ML-r2SCAN gives RbVO3 (P21/c) (temperature: 300) an isotopically pure average lattice thermal conductivity at room temperature (r2SCAN, BTE) of 0.7 W m-1 K-1.

ML-r2SCAN predicts that Ir3Sc on amorphous ZrO2 (remark: a learned potential made the glass; this method failed a lab check) has an effective workfunction Φ_eff of 4.2 eV.

ML-r2SCAN predicts that the (210) surface of Be2GeO4 (Pnma) has an ionization potential of 7.7 eV.

an ML model of a dielectric-dependent hybrid + SOC gives the junction between CaSnO3 and BaxCa1−xHfO3 (x = 0.5), (001) orientation, at the in-plane lattice constant of SrTiO3 (remark: this method failed a lab check) a conduction band discontinuity ΔEc (positive if higher in Ba0.5Ca0.5HfO3) of 1.2 eV.

ML-r²SCAN with HSE06 band edges gives La3Sn7/Ge(001) (remark: this method failed a lab check) a Schottky barrier to the conduction band of 0.3 eV.

ML-r2SCAN gives an amorphous SiO2/HfO2 gate stack with 75% V–25% Y oxide dipole layer (remark: a learned potential made the glass; this method failed a lab check; the HfO2 is largely crystalline) a Vt shift of -0.22 V.

ML-HSE06 + SOC predicts that the junction between AlAs1−xSbx (x = 0.5625) and In0.125Ga0.875As0.6875Sb0.3125, (001) orientation, at the in-plane lattice constant of InP (remark: this method failed a lab check) has a conduction band discontinuity ΔEc (positive if higher in In0.125Ga0.875As0.6875Sb0.3125) of -0.6 eV.

ML-r²SCAN+rVV10 predicts that Cs2IrCl4F2 (C2/m) has an electron effective mass of 26 m_e.

ML-r2SCAN gives La3Y2Bi3 (P63/mcm) a shear modulus of 29 GPa.

ML-HSE06 gives YTeCl (P4/nmm) an ion-clamped dielectric constant of 7.3.

an ML model of a dielectric-dependent hybrid + SOC gives the junction between BiAlxSc1−xO3 (x = 0.75) and BaxCa1−xTiO3 (x = 0.5), (001) orientation, at the in-plane lattice constant of K0.5Ag0.5TaO3 (remark: this method failed a lab check) a valence band discontinuity ΔEv (positive if higher in BiAl0.75Sc0.25O3) of 0.6 eV.

an ML model of the study of adsorption in HSE06+D4 (starting from r²SCAN's structures) gives the (10-11) face of Sb2Se2S (R-3m) a HSE06+D4 adsorption energy of oxygen of 1.7 eV.

ML-r2SCAN gives Zr(CN2)2 (P42/mnm) a direction-averaged coefficient of linear thermal expansion (CLTE) at room temperature of 5 ×10⁻⁶ K⁻¹.

ML-r²SCAN+rVV10 with HSE06 band edges predicts that Pm-3m KZnF3(110) on Immm Na2PtO2(001) has a valence band discontinuity ΔEv (positive if higher in KZnF3) of -4.8 eV.

ML-r²SCAN+U predicts that Li3Ta4O12 (P1) has a bulk modulus B0 of 119 GPa.

ML-r²SCAN+rVV10 predicts that Pnma LaRhO3(001) on Cmcm HfTe5(010) (remark: this method failed a lab check) has a work of interfacial separation of 0.6 J/m^2.

ML-r²SCAN+rVV10 with HSE06 band edges gives orthorhombic Gd3NbO7(010) on hexagonal ZnO(11-20) (remark: 4f levels left out) a valence band discontinuity ΔEv (positive if higher in Gd3NbO7) of 0.7 eV.

ML-r²SCAN+rVV10 gives Sr7Zn2Ge4Te7 (C2/c) a shear modulus of 21 GPa.

ML-HSE06 predicts that CdIn2Se2S2 (F-43m) has an ion-clamped dielectric constant of 6.8.

ML-r2SCAN gives CaAg2O4 (I41/a) (remark: without LO-TO splitting) a highest-frequency Γ mode without LO–TO splitting of 609 cm^-1.

ML-r2SCAN gives Cs2PdLiO4 (Amm2) a hole effective mass mh* of 8 m_e.

ML-r²SCAN+rVV10 predicts that bilayer WCu2Se4 (remark: this method failed a lab check) has an interlayer separation energy of 0.31 J/m^2.

ML-r2SCAN predicts that PbSnO4 (Cmmm) has a shear modulus of 74 GPa.

ML-r2SCAN predicts that SrGa3Ni3Ag5Ge5 (R3m) has a predicted Eg of 0.0 eV.

ML-r2SCAN gives amorphous Hf64Gd13Si12Sr11 oxide (remark: a learned potential made the glass) a zero-frequency dielectric constant of 16.

ML-HSE06 + SOC predicts that the junction between AlAs1−xSbx (x = 0.75) and AlxGa1−xSb (x = 0.125), (001) orientation, at the in-plane lattice constant of In0.125Al0.875Sb (remark: this method failed a lab check) has a valence band discontinuity ΔEv (positive if higher in AlAs0.25Sb0.75) of -0.4 eV.

ML-r²SCAN+rVV10 gives CaLaAgSeS2 (Cmcm) a hole effective mass mh* of 1.2 m_e.

ML-r2SCAN predicts that PdTi2Au3 (P-3m1) has a bulk modulus B0 of 159 GPa.

ML-r2SCAN predicts that Y5Ga3 (C2/m) has a Drude plasma frequency of 1.6 eV.

ML-r²SCAN+rVV10 gives cubic ScN(100) grown on orthorhombic SiSe2(010) (remark: this method failed a lab check) a work of interfacial separation of 0.4 J/m^2.

ML-r²SCAN, quasi-harmonic to first order predicts that Pt5Pd6Ag4Al16 (F-43m) has a r²SCAN orientation-averaged coefficient of linear thermal expansion at room temperature of 12 ×10⁻⁶ K⁻¹.

ML-r²SCAN+rVV10 predicts that Cd(10-10)/1L SnS2 has an unrelaxed work of separation W_sep of 0.5 J/m^2.